Estimated by a model fitted to DFT

Co(0001) coating on O-terminated PtCoO2(0001)
functional: estimated r2SCAN+rVV10
remark: this method has passed no lab check, and failed one on pairs that react
work of separation: 3.39 J/m²

Pu2C3-type Y2C3(110) deposited on trigonal CaMg2N2(10-11)
functional: estimated r2SCAN+rVV10
remark: this method failed a lab check: work of separation
work of separation: 1.53 J/m²

orthorhombic NiGe(101) deposited on hexagonal Ru2B3(10-10)
functional: estimated r2SCAN+rVV10
work of separation: 3.52 J/m²

cubic LaSe(100) deposited on cubic Co3O4(100)
functional: estimated r2SCAN+rVV10
remark: this method failed a lab check: work of separation
work of separation: 3.91 J/m²

Pm-3m LaPd3(111) on Fm-3m Rb2TeCl6(100)
functional: estimated r2SCAN+rVV10
remark: this method failed a lab check: work of separation
work of separation: 0.45 J/m²

tetragonal InBi(001) deposited on cubic ZrRu(100)
functional: estimated r2SCAN+rVV10
work of separation: 2.95 J/m²

Ba(110) on LiYF4(112) (scheelite structure)
functional: estimated r2SCAN+rVV10
remark: this method failed a lab check: a work of adhesion's change between two substrates
work of separation: 0.48 J/m²

tetragonal CuGaSe2(101) deposited on cubic SrF2(110)
functional: estimated r2SCAN+rVV10
work of separation: 0.33 J/m²